Approximate values from a learned model:

* SrHBr(001)/cubic LaAlO<sub>3</sub>(110) heterointerface, fit 2: ML-r²SCAN+rVV10 with HSE06 band edges valence offset (film less substrate) 0.62 eV
* Tb<sub>2</sub>EuTe<sub>4</sub> [I-42d]: ML-r2SCAN (remark: 4f levels left out) estimated band gap 0.35 eV